ML-r2SCAN+rVV10 gives amorphous Al-Hf-La-O-N (cation ratio Al:Hf:La = 49:33:18, N/(N+O) = 0.46) (remark: a learned potential made the glass) a formation energy per atom (E<sub>form</sub>) of -2.54 eV/atom.

ML-r2SCAN+rVV10 gives amorphous GaMgNbPbO<sub>x</sub> (Ga:Mg:Nb:Pb = 59:26:10:5) (remark: a learned potential made the glass) a formation energy per atom (E<sub>form</sub>) of -2.31 eV/atom.

ML-r2SCAN+rVV10 predicts that amorphous ZrTiTaAlO<sub>x</sub> (Zr:Ti:Ta:Al = 47:27:18:8) (remark: a learned potential made the glass) has a formation energy per atom (E<sub>form</sub>) of -3.41 eV/atom.

ML-r2SCAN+rVV10 predicts that amorphous SiTaO<sub>x</sub> (Si:Ta = 55:45) (remark: a learned potential made the glass) has a formation energy per atom (E<sub>form</sub>) of -2.98 eV/atom.

ML-r2SCAN gives amorphous Zr–W–B (51 at.% Zr, 23 at.% W and 26 at.% B) (remark: a learned potential made the glass) a formation energy per atom (E<sub>form</sub>) of -0.07 eV/atom.

ML-r2SCAN+rVV10 predicts that amorphous Al58P29Ni13 oxide (remark: a learned potential made the glass) has a formation energy per atom (E<sub>form</sub>) of -2.84 eV/atom.

ML-r2SCAN+rVV10 gives amorphous Si-La-O-N (cation ratio Si:La = 80:20, N/(N+O) = 0.38) (remark: a learned potential made the glass) a formation energy per atom (E<sub>form</sub>) of -2.36 eV/atom.

ML-r2SCAN+rVV10 predicts that amorphous LaTiGeBiO<sub>x</sub> (La:Ti:Ge:Bi = 50:27:12:11) (remark: a learned potential made the glass) has a formation energy per atom (E<sub>form</sub>) of -3.19 eV/atom.